Cl(S) in CdS2 [Pa-3] was studied in ML-hybrid DFT (HSE06) (remark: further charges may be stable), where its (1+/0) CTL above the VBM equals 0.2 eV. GeC6Sb2H18F4 [P21/c] was studied in ML-r2SCAN+rVV10, where its predicted band gap equals 4.2 eV. non-crystalline Se0.59Ge0.28Ga0.13 was studied in ML-r2SCAN+rVV10 (remark: a learned potential made the glass), where its E equals 24 GPa. Within ML-hybrid DFT (HSE06), the (001) CaTi2O5 surface [Cmcm] (from the bulk band edges) is found to have an ionization potential (IP) of 6.1 eV. Within ML-PBEsol+SOC, BaMoFeP2 [I-4m2] is found to have a resistivity ρ at 300 K of 75 uOhm cm. Within ML-HSE06+SOC, the Ge0.65625Si0.34375–Ge0.46875Si0.53125 heterointerface, coherently strained to (001)-oriented Si0.75Ge0.25 (remark: this method failed a lab check) is found to have an E_c(Si0.53125Ge0.46875) - E_c(Si0.34375Ge0.65625) of -0.1 eV. KHfSnF7 [Pnma] was studied in ML-PBE0 (remark: without LO-TO splitting), where its highest phonon wavenumber at q = 0 (without LO–TO splitting) equals 593 cm^-1. amorphous Si41K33P26 oxide was studied in ML-DFT (r2SCAN) (remark: a learned potential made the glass), where its static k value equals 5.5.